ML estimates for possibly hypothetical materials

When K(O2)Cl [C2221] is calculated with ML-r2SCAN, the upper limit of the phonon spectrum is 1206 cm^-1.
When LaRhPdSi2 [P21/m] is calculated with ML-r2SCAN, the reflectivity at 550 nm is 44.7 %.